Machine-learning estimates, not calculations

ML-estimated r²SCAN+rVV10 predicts that a Ba (110) coating on scheelite-type SrMoO4 (001) (remark: this method failed a lab check: a work of adhesion's change between two substrates) has a work of separation of 0.76 J/m².

ML-estimated r²SCAN+rVV10 predicts that a Nb6C5 (11-1)/Zn2V2O7 (110) junction (remark: this method failed a lab check: work of separation) has a work of separation of 2.41 J/m².

ML-estimated r²SCAN+rVV10 predicts that a MgSiAs2 (101)/CaO (100) junction has a work of separation of 0.83 J/m².

ML-estimated r²SCAN+rVV10 predicts that an Ag3Sn (100)/PdGa (111) junction has a work of separation of 2.22 J/m².

ML-estimated r²SCAN+rVV10 gives a ZnAl2S4 (110)/Ge (110) junction a work of separation of 0.89 J/m².

ML-estimated r²SCAN+rVV10 predicts that a ZrSi2 (001)/WC (10-11) junction has a work of separation of 3.56 J/m².

ML-estimated r²SCAN+rVV10 gives a Pt3Si (10-1)/BaAu2P4 (001) junction (remark: this method failed a lab check: work of separation) a work of separation of 1.91 J/m².

ML-estimated r²SCAN+rVV10 predicts that an In (101)/MgNb2O6 (100) junction (remark: this method failed a lab check: work of separation) has a work of separation of 0.85 J/m².

ML-estimated r²SCAN+rVV10 predicts that Pm-3m LaSn3(100) on I41/a CaMoO4(001) (remark: this method failed a lab check: work of separation) has a work of separation of 0.94 J/m².

ML-estimated r²SCAN+rVV10 gives a Li3P (10-10)/Li2Se (111) junction a work of separation of 0.74 J/m².

ML-estimated r²SCAN+rVV10 gives Fd-3m CoAl2O4(111) on C2/c Ta2O5(100) a work of separation of 1.82 J/m².

ML-estimated r²SCAN+rVV10 gives Fm-3m Co(111) on P4/mmm BaNb4O6(001) a work of separation of 1.81 J/m².

ML-estimated r²SCAN+rVV10 predicts that an Y3TaO7 (110)/Ge2Sb2Te5 (0001) junction has a work of separation of 0.38 J/m².

ML-estimated r²SCAN+rVV10 gives Fm-3m TiN(100) on P6/mmm ScB2(11-20) a work of separation of 2.26 J/m².

ML-estimated r²SCAN+rVV10 gives Ag(111) on Al-ended Ta2AlC(0001) (211 MAX structure) (remark: this method has passed no lab check, and failed one on pairs that react) a work of separation of 2.61 J/m².

ML-estimated r²SCAN+rVV10 gives Pm-3m TbHg(110) on P-62m TaN(10-11) a work of separation of 2.87 J/m².

ML-estimated r²SCAN+rVV10 gives a hexagonal CdS (10-10)/BaGeF6 (11-20) junction a work of separation of 0.31 J/m².

ML-estimated r²SCAN+rVV10 predicts that I4/mmm TiGa3(112) on Pnma Sr2Si(001) (remark: this method failed a lab check: work of separation) has a work of separation of 1.44 J/m².

ML-estimated r²SCAN+rVV10 predicts that a SrTl (110)/Rh2P (110) junction has a work of separation of 2.57 J/m².

ML-estimated r²SCAN+rVV10 gives a TiGa3 (001)/BaS (100) junction (remark: this method failed a lab check: work of separation) a work of separation of 0.79 J/m².

ML-estimated r²SCAN+rVV10 predicts that a SrMg (100)/NaI (100) junction (remark: this method failed a lab check: work of separation) has a work of separation of 0.28 J/m².

ML-estimated r²SCAN+rVV10 predicts that a ZrRh3 (110)/CdP2 (100) junction (remark: this method failed a lab check: work of separation) has a work of separation of 2.9 J/m².

ML-estimated r²SCAN+rVV10 predicts that I41md NbAs(001) on P4/nmm BaHBr(001) (remark: this method failed a lab check: work of separation) has a work of separation of 0.97 J/m².

ML-estimated r²SCAN+rVV10 gives an Ac (110)/Mo (100) junction a work of separation of 2.52 J/m².